crystal & symmetry & theory & static dielectric constant \\
\hline
orthorhombic GeBrCl & Pnma & ML-r2SCAN and r2SCAN+rVV10 & 30.8 \\
monoclinic Li$_{4}$PbCrO$_{6}$ & C2 & ML-r2SCAN & 22.2 \\
tetragonal LaYO$_{2}$F$_{2}$ & P4mm & ML-r2SCAN & 16.2 \\
monoclinic Mg$_{2}$CoTa$_{2}$S$_{8}$ & C2/c & ML-r2SCAN, with HSE06's ε∞ & 17.9 \\